Properties predicted by machine learning for known or invented materials.

ML-r²SCAN run on AuBiOSe in P212121 finished: effective mass of electrons = 0.6 m_0
ML-r²SCAN run on ZnMg7Si8Te8O48 in P-1 finished: effective mass of electrons = 0.6 m_0
ML-r2SCAN+rVV10 run on NbCaRbS4 in Pc finished: effective mass of electrons = 1.8 m_0
ML-r²SCAN run on GaCuS2 in I-42d finished: effective mass of electrons = 0.18 m_0